Properties predicted by machine learning (not simulated directly).

Crystal  Symmetry  System  Method  Result
AlAs(110) covered by MoPt2Si3  -  -  ML-r²SCAN  interface energy E_int 0.88 J/m²
orthorhombic FePd3As2  Ibam, #72  (110) surface  ML-GGA-PBEsol  work function 4.78 eV
hexagonal PbSc4S3  P63/mmc, #194  -  ML-r²SCAN+rVV10  plasma frequency ωp 3.35 eV
Mg3Ta4FeSi4  P4/mmm  -  ML-r²SCAN  estimated band gap 0.00 eV